Surrogate-model predictions

crystal, symmetry, system, method, result
hexagonal La2O3, P-3m1, Sb on La's site next to interstitial Ni, ML-estimated HSE06, "binding energy of the complex (Sb_La× + Niᵢ× -> (Sb_La–Niᵢ)×, positive means attraction) 0.78 eV"
diamond cubic silicon, -, Ag on a lattice site neighboring Ag on a lattice site, ML-HSE06, "binding energy of the complex (Ag_Si′ + Ag_Si′ -> (Ag_Si–Ag_Si)′′, positive means attraction) 1.55 eV"
zinc blende SiGe, -, "W-on-Ge substitution neighboring a Cr interstitial defect, ordered mixed crystal", ML-predicted HSE06, "binding energy of the complex (neutral pair from neutral constituents, positive means attraction) 0.85 eV"
bixbyite In2O3, Ia-3, Mg on In's site next to interstitial Ni, ML-HSE06, "binding energy of the complex (EF at midgap, positive means attraction) 1.41 eV"